Surrogate-model predictions

[surrogate HSE06] β-gallium(III) oxide (C2/m, no. 12), interstitial Sb (Sb_i) diffusion, singly negative: migration barrier = 0.49 eV
[estimated r²SCAN] La2O3 (P-3m1), Cl migration by the vacancy mechanism, hexagonal, on O's site, paired with a vacancy of O, charge +3: migration barrier = 0.85 eV
[surrogate r²SCAN] ZnS (F-43m), Pd migration by the interstitial mechanism, zinc-blende, charge 0: migration barrier = 0.58 eV
[surrogate r²SCAN] C (Fd-3m), Ni migration by the vacancy mechanism, diamond-cubic, on C's site, paired with a vacancy of C, charge 0: migration barrier = 7.16 eV
[ML-r²SCAN] Pt (Fm-3m), Sn migration by the vacancy mechanism, fcc, on Pt's site, paired with a vacancy of Pt: migration barrier = 1.36 eV
[ML-estimated r²SCAN] GeO2 (P3121), Mn migration by the interstitial mechanism, α-quartz, charge +4: migration barrier = 0.8 eV
[ML-predicted r²SCAN] corundum aluminum oxide (R-3c, no. 167), interstitial N (N_i) diffusion, singly positive: migration barrier = 2.57 eV
[estimated r²SCAN] cuprite copper(I) oxide (Pn-3m, no. 224), interstitial Fe (Fe_i) diffusion, triply positive: migration barrier = 0.39 eV
[surrogate HSE06] 3C-silicon carbide (F-43m, no. 216), interstitial N (N_i) diffusion, singly negative: migration barrier = 2.44 eV
[ML-r²SCAN] wurtzite beryllia (P63mc, no. 186), vacancy-mediated N diffusion on the O sublattice, net charge 0: migration barrier = 3.84 eV
[ML-predicted r²SCAN] zircon-type ZrSiO4 (I41/amd, no. 141), interstitial Ta (Ta_i) diffusion, net charge +5: migration barrier = 1.1 eV
[estimated r²SCAN] TiO2 (I41/amd), Pt migration by the interstitial mechanism, anatase, charge +4: migration barrier = 1.81 eV